Values estimated by a neural network (not first-principles results).

[ML-r²SCAN shifted to the HSE06 gap + SOC] CsNa2BiCl6 (R3): n(E ⊥ c) at 589 nm = 1.9
[ML-r²SCAN+rVV10 shifted to the HSE06 gap] Li₂In₂MnO₆ (P-3): n(E ⊥ c) at 589 nm = 2.2